These calculated values have been blurred a little, so none is exact

formula & symmetry & case & method & remark & result \\
\hline
ferroelectric orthorhombic HfO2 & - & complex of Mg substituting for Hf and one C atom in place of a host O atom at nearest-neighbour separation & approximate HSE06 & - & binding energy of the -4 complex -1.51 eV \\
wurtzite GaN & - & Mn_Ga-S_N pair & approximate HSE06 & - & charge-neutral pair binding energy 1.91 eV \\
4H-SiC & P63mc & O on C's site next to a vacancy of Si & approximate HSE06 & v_Si can rearrange into a lower defect & complex binding energy, O_C(+1) + v_Si(-1) → O_C–v_Si(0) 4.28 eV \\
BN & F-43m & +1 state of Br in interstitial configuration, zinc-blende & approximate r2SCAN & - & energy barrier for diffusion (excluding formation) (in all three dimensions) 5.9 eV \\